Machine-learning estimates, not calculations

- LaH₂ (110) (Fm3̄m) on a ThNi₂ (101̄0) (P6/mmm) substrate: ML-estimated r²SCAN+rVV10 interface separation energy 2.87 J m-2
- Pnma MoGe2(001) on P-3m1 PtTe2(0001): ML-estimated r²SCAN+rVV10 interface separation energy 1.4 J m-2
- TaO₂ (110) (P4₂/mnm) on a Hf₃Si₂ (100) (P4/mbm) substrate: ML-estimated r²SCAN+rVV10 interface separation energy 3.56 J m-2
- SrNb₄O₆ (001) (P4/mmm) on an Au (110) (Fm3̄m) substrate: ML-estimated r²SCAN+rVV10 interface separation energy 1.72 J m-2
- P-3m1 TiTe2(0001) on P-3m1 PtSe2(0001): ML-estimated r²SCAN+rVV10 interface separation energy 0.38 J m-2
- I4/mmm Hf3Te2(001) on Fm-3m CaS(100): ML-estimated r²SCAN+rVV10 (remark: this method failed a lab check: work of separation) interface separation energy 0.33 J m-2
- V₃Sn (111) (Pm3̄n) on a PdGa (111) (P2₁3) substrate: ML-estimated r²SCAN+rVV10 interface separation energy 4.28 J m-2
- Zr (0001) (P6₃/mmc) on a MgPd (111) (Pm3̄m) substrate: ML-estimated r²SCAN+rVV10 interface separation energy 3.33 J m-2